ML-r2SCAN+rVV10 gives amorphous S0.59Se0.21Ge0.2 (remark: a learned potential made the glass) a modulus of elasticity in tension of 11.5 GPa.

ML-r2SCAN+rVV10 gives amorphous SiNH (atomic ratio Si:N:H = 67:10:23, 1.966 g/cc) (remark: a learned potential made the glass) a modulus of elasticity in tension of 73 GPa.

ML-r2SCAN+rVV10 predicts that amorphous Se0.71Si0.25As0.04 (remark: a learned potential made the glass) has a modulus of elasticity in tension of 11.7 GPa.

ML-r2SCAN+rVV10 predicts that amorphous Zr0.71Bi0.22Ti0.07Ox (remark: a learned potential made the glass) has a modulus of elasticity in tension of 111 GPa.

ML-r2SCAN+rVV10 gives amorphous Hf80Ti11Y9 oxide (remark: a learned potential made the glass) a modulus of elasticity in tension of 145 GPa.

ML-r2SCAN+rVV10 predicts that amorphous B48Ba25Mo17Ge10 oxide (remark: a learned potential made the glass) has a modulus of elasticity in tension of 40.6 GPa.

ML-r2SCAN+rVV10 gives amorphous Sn64In19Zr17 oxide (remark: a learned potential made the glass) a modulus of elasticity in tension of 126 GPa.

ML-r²SCAN gives Fe0.8P0.16Zr0.04 glass (remark: a learned potential made the glass; the modulus is about 15% above a fully relaxed glass's) a modulus of elasticity in tension of 144 GPa.

ML-r2SCAN+rVV10 predicts that amorphous Hf55Si25Al20 oxynitride with 50% N (remark: a learned potential made the glass) has a modulus of elasticity in tension of 163 GPa.

ML-r2SCAN+rVV10 predicts that amorphous Si0.43Mg0.39Sr0.18Ox (remark: a learned potential made the glass) has a modulus of elasticity in tension of 84 GPa.

ML-r2SCAN+rVV10 predicts that amorphous Se0.68Sb0.19S0.13 (remark: a learned potential made the glass) has a modulus of elasticity in tension of 15.4 GPa.

ML-r2SCAN+rVV10 gives amorphous Ca0.6Si0.25Nb0.15Ox (remark: a learned potential made the glass) a modulus of elasticity in tension of 73 GPa.

ML-r²SCAN predicts that Co0.79Zr0.12B0.09 glass (remark: a learned potential made the glass; the modulus is about 15% above a fully relaxed glass's) has a modulus of elasticity in tension of 147 GPa.

ML-r2SCAN+rVV10 predicts that amorphous W0.44Zn0.43Si0.13Ox (remark: a learned potential made the glass) has a modulus of elasticity in tension of 49.6 GPa.

ML-r2SCAN+rVV10 predicts that amorphous Te0.81Ag0.19 (remark: a learned potential made the glass) has a modulus of elasticity in tension of 27.8 GPa.

ML-r2SCAN+rVV10 gives amorphous SiNH (atomic ratio Si:N:H = 82:7:11, 2.151 g/cc) (remark: a learned potential made the glass) a modulus of elasticity in tension of 99 GPa.

ML-r²SCAN predicts that amorphous Ta0.59N0.25Cu0.16 (remark: a learned potential made the glass; the modulus is about 15% above a fully relaxed glass's) has a modulus of elasticity in tension of 189 GPa.

ML-r2SCAN+rVV10 predicts that amorphous Se0.34Si0.33As0.33 (remark: a learned potential made the glass) has a modulus of elasticity in tension of 26.9 GPa.

ML-r2SCAN+rVV10 predicts that amorphous Si58Y32Al10 oxynitride with 20% N (remark: a learned potential made the glass) has a modulus of elasticity in tension of 110 GPa.

ML-r2SCAN+rVV10 gives amorphous As89Ge6Al5 oxide (remark: a learned potential made the glass) a modulus of elasticity in tension of 45.1 GPa.

ML-r²SCAN predicts that Mg0.67Ti0.26Co0.07 glass (remark: a learned potential made the glass; the modulus is about 15% above a fully relaxed glass's) has a modulus of elasticity in tension of 52.8 GPa.

ML-r2SCAN+rVV10 predicts that amorphous Hf0.54La0.36Al0.1Ox (remark: a learned potential made the glass) has a modulus of elasticity in tension of 113 GPa.

ML-r²SCAN gives Fe0.68Co0.16Ta0.11B0.05 glass (remark: a learned potential made the glass; the modulus is about 15% above a fully relaxed glass's) a modulus of elasticity in tension of 155 GPa.

ML-r2SCAN+rVV10 predicts that amorphous Al0.45Hf0.35Mg0.2Ox (remark: a learned potential made the glass) has a modulus of elasticity in tension of 146 GPa.

ML-r²SCAN gives Fe0.45Co0.26Ta0.15B0.14 glass (remark: a learned potential made the glass; the modulus is about 15% above a fully relaxed glass's) a modulus of elasticity in tension of 168 GPa.

ML-r2SCAN+rVV10 predicts that amorphous Te0.62Ge0.31In0.07 (remark: a learned potential made the glass) has a modulus of elasticity in tension of 24.4 GPa.

ML-r2SCAN+rVV10 gives amorphous Hf0.37In0.36Al0.27Ox (remark: a learned potential made the glass) a modulus of elasticity in tension of 130 GPa.

ML-r2SCAN+rVV10 gives amorphous In0.47Zn0.31Si0.22Ox (remark: a learned potential made the glass) a modulus of elasticity in tension of 94 GPa.

ML-r2SCAN+rVV10 predicts that amorphous As0.54Se0.42Si0.04 (remark: a learned potential made the glass) has a modulus of elasticity in tension of 17.1 GPa.

ML-r2SCAN+rVV10 gives amorphous Al62Hf38 oxynitride with 39% N (remark: a learned potential made the glass) a modulus of elasticity in tension of 172 GPa.

ML-r2SCAN+rVV10 predicts that amorphous In0.45Sn0.33Ge0.22Ox (remark: a learned potential made the glass) has a modulus of elasticity in tension of 106 GPa.

ML-r2SCAN+rVV10 gives amorphous Sb0.34Se0.34Ge0.32 (remark: a learned potential made the glass) a modulus of elasticity in tension of 31.9 GPa.